{"formula": "amorphous As59Al41 oxynitride with 13% N", "xc": "ML-r²SCAN", "remark": "a learned potential made the glass", "energy of formation per atom [eV/atom]": -2.18}
{"formula": "glassy La₁₂As₁₂Te₃₆Se₄₀", "xc": "ML-r²SCAN+D3", "remark": "a learned potential made the glass", "predicted band gap excluding tail states [eV]": 1.28}
{"formula": "ZrAl₃/3C-SiC (110) Schottky junction", "xc": "ML-r²SCAN with HSE06 band edges", "remark": "this method failed a lab check", "barrier height Φ_Bn [eV]": 0.64}
{"formula": "rhombohedral WBiBaKO₆", "sg": "R3", "xc": "ML-r²SCAN", "remark": "without LO-TO splitting", "maximum zone-center phonon frequency (no LO-TO splitting) [cm-1]": 837}